1. Pb(001)/fluorite-structured BaF2(111) stack: ML-r2SCAN+rVV10 (remark: this method failed a lab check) interface separation energy 0.3 J m⁻²
2. Tl(0001)/A-type sesquioxide-structured La2O3(0001) stack: ML-r2SCAN+rVV10 (remark: this method failed a lab check) interface separation energy 0.5 J m⁻²
3. Ce(001)/B-terminated aluminium diboride-structured ZrB2(0001) stack: ML-r2SCAN+rVV10 (remark: this method failed a lab check) interface separation energy 5.3 J m⁻²
4. Nb(110)/Ca-terminated orthorhombic perovskite-structured CaZrO3(010) stack: ML-r2SCAN+rVV10 (remark: this method failed a lab check) interface separation energy 1.5 J m⁻²
5. Na(110)/B-terminated aluminium diboride-structured TiB2(0001) stack: ML-r2SCAN+rVV10 (remark: this method failed a lab check) interface separation energy 2.4 J m⁻²
6. Bi(0001) on KBr(001) (rock salt structure): ML-r2SCAN+rVV10 (remark: this method failed a lab check) interface separation energy 0.2 J m⁻²
7. Sn(100) on B-ended W2B(001) (CuAl2 structure): ML-r2SCAN+rVV10 (remark: this method failed a lab check) interface separation energy 1.8 J m⁻²
8. Ru(0001) on BiOCl(001) (matlockite structure): ML-r2SCAN+rVV10 (remark: this method failed a lab check) interface separation energy 0.6 J m⁻²